ML-r2SCAN+rVV10 gives AgK3P2Rb2 in #194 a ΔH_f of -0.38 eV/atom.
ML-r2SCAN, quasi-harmonic to first order gives C10H16 in #114 a direction-averaged linear expansion coefficient α_L(300 K) computed with the r2SCAN functional of 29.3 10⁻⁶/K.
ML-r2SCAN+rVV10 predicts that the Pt3Sn(111)/Mo-terminated Mo3Si(001) interface (remark: this method failed a lab check) has a separation work of 3.76 J m⁻².
ML-HSE06 + SOC predicts that the ZnSe/Zn0.5625Mg0.4375Te heterojunction, pseudomorphic on In0.25Al0.75Sb(001) (remark: this method failed a lab check) has a band offset CBM(Zn0.5625Mg0.4375Te) − CBM(ZnSe) of 1.12 eV.
ML-r²SCAN predicts that amorphous S48Ca26Se16Ge10 (remark: a learned potential made the glass) has a static k value of 11.2.
ML-r2SCAN with HSE06 band edges gives TaMoN deposited on Si(111) (remark: this method failed a lab check) a Schottky barrier Φ_n of 0.51 eV.
ML-r2SCAN+rVV10 with HSE06 band edges gives the Ir(110)–ML PtS2 interface (remark: this method failed a lab check) a Schottky barrier Φ_n of 1.27 eV.
ML-r2SCAN+rVV10 predicts that a neutral vacant Zn site (VZn) in ordered Cd0.2Zn0.8Te in #4 (under zinc-rich conditions) has a formation energy E_f of 2.51 eV.